A fitted model's guesses for real and hypothetical materials (not simulated directly):

Calculations on HfTh7Te4O12 (P4/nmm) with ML-r2SCAN+rVV10 yield a mh* of 0.49 m₀. With ML-DFT (LDA), we obtain for the (0001) face of RaYP₂ (radium yttrium phosphide) (P6̄2m) a workfunction of 1.74 eV. Calculations on BiTeO₄ (Cc) with ML-DFT-r2SCAN yield a mh* of 2.54 m₀. Calculations on the TiAl₃/c-BN(001) interface with ML-r2SCAN with HSE06 band edges (remark: this method failed a lab check) yield an n-type Schottky barrier height of 2.89 eV.